ML estimates for possibly hypothetical materials.

According to ML-r2SCAN meta-GGA, Mg2Mn3ScS8 (C2/m) has a bulk modulus B0 of 71 GPa.
At the ML-r2SCAN meta-GGA level, V in dilute solid solution in A15 tungsten shows a solution enthalpy referenced to the pure solute element of -0.16 eV.